PtS (110) with a MgBr2 (0001) overlayer | ML-r2SCAN+rVV10 with HSE06 band edges | valence offset (film less substrate) -2.43 eV
YF3 (111) with a Ba2CaWO6 (101) overlayer | ML-r2SCAN+rVV10 with HSE06 band edges | valence offset (film less substrate) 4.03 eV
CsHgF3 (100) with a BaNiO3 (10-10) overlayer | ML-r2SCAN+rVV10 with HSE06 band edges | valence offset (film less substrate) -0.01 eV
LaOCl (001) with an AlN (10-10) overlayer | ML-r2SCAN+rVV10 with HSE06 band edges | valence offset (film less substrate) 1.44 eV
SnO2 (100) with a LiAlGe (110) overlayer | ML-r2SCAN+rVV10 with HSE06 band edges | valence offset (film less substrate) 3.68 eV
trigonal Si3N4 (10-10) with a BaCu2O2 (001) overlayer | ML-r2SCAN+rVV10 with HSE06 band edges | valence offset (film less substrate) 0.73 eV
InNbO4 (11-1) with a hexagonal ZnS (0001)A [4H polytype] overlayer | ML-r2SCAN+rVV10 with HSE06 band edges | valence offset (film less substrate) 1.83 eV
BeS (110) with a rhombohedral LaAlO3 (10-11) overlayer | ML-r2SCAN+rVV10 with HSE06 band edges | valence offset (film less substrate) -2.04 eV
P4/nmm PbBrF(001) on Fm-3m SrSe(100) | ML-r2SCAN+rVV10 with HSE06 band edges | valence offset (film less substrate) -2.14 eV
Na2Se (111) with a MgTi2O5 (001) overlayer | ML-r2SCAN+rVV10 with HSE06 band edges | valence offset (film less substrate) -1.84 eV
SnSe2 (0001) with a BP (111)B overlayer | ML-r2SCAN+rVV10 with HSE06 band edges | valence offset (film less substrate) 0.32 eV
P4mm PbTiO3(100) on I-42d AgGaS2(101) | ML-r2SCAN+rVV10 with HSE06 band edges | valence offset (film less substrate) -1.00 eV
RbLaO2 (10-14) with a Ga4GeO8 (20-1) overlayer | ML-r2SCAN+rVV10 with HSE06 band edges | valence offset (film less substrate) -3.66 eV
C2/c Nb2O5(100) on Fd-3m Si(110), fit 3 | ML-r2SCAN+rVV10 with HSE06 band edges | valence offset (film less substrate) -3.15 eV
P-3m1 AgScSe2(10-10) on P42/mnm MnO2(100) | ML-r2SCAN+rVV10 with HSE06 band edges | valence offset (film less substrate) 1.55 eV
P-4m2 CdZnTe2(100) [zincblende (110)] on R3m InGaZnO4(11-20) | ML-r2SCAN+rVV10 with HSE06 band edges | valence offset (film less substrate) 2.20 eV
SrO (100) with a Na2HgO2 (001) overlayer | ML-r2SCAN+rVV10 with HSE06 band edges | valence offset (film less substrate) -0.08 eV
P21/m ZrSe3(001) on Pna21 CdP2(100) | ML-r2SCAN+rVV10 with HSE06 band edges | valence offset (film less substrate) -0.36 eV
Se (10-10) with a P (010) overlayer, coincidence cell 2 | ML-r2SCAN+rVV10 with HSE06 band edges | valence offset (film less substrate) 0.76 eV
MgS (100) with a Si (100) overlayer | ML-r2SCAN+rVV10 with HSE06 band edges | valence offset (film less substrate) 2.23 eV
Cu2CdSiTe4 (103) with a BaHfN2 (001) overlayer, coincidence cell 2 | ML-r2SCAN+rVV10 with HSE06 band edges | valence offset (film less substrate) 0.37 eV
Fm-3m PbSe(110) on P63/mmc InSe(0001) | ML-r2SCAN+rVV10 with HSE06 band edges | valence offset (film less substrate) 1.03 eV
Rh2O3 (001) with a GeS (001) overlayer | ML-r2SCAN+rVV10 with HSE06 band edges | valence offset (film less substrate) 0.80 eV
P-3m1 Ge2As2Te5(0001) on P43212 Cu2S(102) | ML-r2SCAN+rVV10 with HSE06 band edges | valence offset (film less substrate) 0.30 eV
Pm-3m SrTiO3(100) on Cc Cu2SiSe3(010) | ML-r2SCAN+rVV10 with HSE06 band edges | valence offset (film less substrate) -2.29 eV
CuGaS2 (101) with a KCuO2 (010) overlayer | ML-r2SCAN+rVV10 with HSE06 band edges | valence offset (film less substrate) 0.84 eV
LiI (110) with a CdCl2 (0001) overlayer | ML-r2SCAN+rVV10 with HSE06 band edges | valence offset (film less substrate) -2.69 eV
Si3Ge (112) [diamond structure (110)] with a ScTaO4 (110) overlayer | ML-r2SCAN+rVV10 with HSE06 band edges | valence offset (film less substrate) -4.37 eV
R-3c Ga2O3(0001) on R-3m RbYS2(10-14) | ML-r2SCAN+rVV10 with HSE06 band edges | valence offset (film less substrate) -2.00 eV
tetragonal ZrO2 (001) with a ZrS2 (0001) overlayer, coincidence cell 3 | ML-r2SCAN+rVV10 with HSE06 band edges | valence offset (film less substrate) 1.88 eV
Sr2TiO4 (001) with a LaOF (101) overlayer, coincidence cell 2 | ML-r2SCAN+rVV10 with HSE06 band edges | valence offset (film less substrate) -0.74 eV
Ge4As2Te7 (0001) with a cubic ZnS (110) overlayer | ML-r2SCAN+rVV10 with HSE06 band edges | valence offset (film less substrate) -1.94 eV